Surrogate-model predictions

Compound	Method	Remark	Work of separation W_sep [J m⁻²]
Pmmn Cu3Al(100)/I4/mmm Ba4As2O(101) interface	estimated r2SCAN+rVV10	this method failed a lab check: work of separation	1.1
Pm-3m NbIr3(110)/Pnma LaGaO3(001) interface	estimated r2SCAN+rVV10	this method failed a lab check: work of separation	2.5
Im-3m W(110) on Fm-3m Pt(100)	estimated r2SCAN+rVV10	-	5.9
P4/mmm TiAlN2(001) [rock salt (100)]/Fdd2 Sr3As4(010) interface	estimated r2SCAN+rVV10	this method failed a lab check: work of separation	0.8
Ti(0001) on a La-terminated La2SiO5(010) substrate	estimated r2SCAN+rVV10	this method failed a lab check: a work of adhesion's change between two substrates	1.8
P6/mmm ScB2(11-20)/Pnma Ba3GeO(010) interface	estimated r2SCAN+rVV10	this method failed a lab check: work of separation	1.4
Pm-3n Nb3Au(100)/Pm-3m HfRu(100) interface	estimated r2SCAN+rVV10	-	5
Fm-3m ThO2(110) on P213 RuGe(110)	estimated r2SCAN+rVV10	-	1
Tl(0001) on Ti-ended Ti2SnC(0001) (211 MAX structure)	estimated r2SCAN+rVV10	this method has passed no lab check, and failed one on pairs that react	2.3
P63/mmc Mg(0001)/I-42m Cu2ZnGeS4(103) interface	estimated r2SCAN+rVV10	this method failed a lab check: work of separation	1.2
P63/mmc TiSe(10-10)/Fm-3m YB12(100) interface	estimated r2SCAN+rVV10	-	1.7
Pm-3m FeNi3(100) on Fm-3m CsH(110)	estimated r2SCAN+rVV10	this method failed a lab check: work of separation	1.1
R-3c Ga2O3(0001)/C2/m In2Ge2O7(010) interface	estimated r2SCAN+rVV10	-	2.1
P-6m2 WC(10-10) on P-3m1 PdTe2(0001)	estimated r2SCAN+rVV10	-	1.4
Ni(111) on a 4H-structured SiC(11−20) substrate	estimated r2SCAN+rVV10	this method failed its lab check	3.7
P-62m TaN(10-11)/I41/a CaZnF4(001) interface	estimated r2SCAN+rVV10	this method failed a lab check: work of separation	1.5
Pnma Sr2Sn(100)/P63mc AlN(11-20) interface	estimated r2SCAN+rVV10	-	1
I41md TaP(001)/I4/mcm Cr5B3(001) interface	estimated r2SCAN+rVV10	-	5.5
RuAl(110) on an Y-terminated YB2(0001) substrate	estimated r2SCAN+rVV10	this method has passed no lab check, and failed one on pairs that react	3.4
Pm-3m AuZn(100)/R3m Sb2TeSe2(0001) interface	estimated r2SCAN+rVV10	this method failed a lab check: work of separation	0.7
Pb(001) on a MoB2(10−14) substrate	estimated r2SCAN+rVV10	this method has passed no lab check, and failed one on pairs that react	1.6
Pm-3m CoAl(110)/P63/mmc ScTe(10-10) interface	estimated r2SCAN+rVV10	-	1.3
F-43m AlP(111)A/R-3 BiI3(0001) interface	estimated r2SCAN+rVV10	-	0.4
Pm-3m Ni3Si(100)/P41212 TeO2(100) interface	estimated r2SCAN+rVV10	this method failed a lab check: work of separation	1.6
P6/mmm La10Si8O3(10-10)/Fd-3m NdPt2(111) interface	estimated r2SCAN+rVV10	-	2.7
Al(111) on a TiB(101) substrate	estimated r2SCAN+rVV10	this method has passed no lab check, and failed one on pairs that react	3
Fd-3m ZrMo2(110) on Fm-3m AcH2(110)	estimated r2SCAN+rVV10	-	2.3
P63/mmc Nb4AlC3(0001)/Fddd RuGa2(010) interface	estimated r2SCAN+rVV10	this method failed a lab check: work of separation	4
Pm-3m YMg(110)/P-3m1 Sb2Te(0001) interface	estimated r2SCAN+rVV10	-	1.6
P63/mmc AuSn(0001)/Fm-3m CeO2(111) interface	estimated r2SCAN+rVV10	this method failed a lab check: work of separation	0.9
P4/mmm FePt(001)/Pnma CsPbBr3(010) interface	estimated r2SCAN+rVV10	this method failed a lab check: work of separation	1.4
I4/mmm Pt2Si(100)/Pmmn Cu3Al(100) interface	estimated r2SCAN+rVV10	-	3.1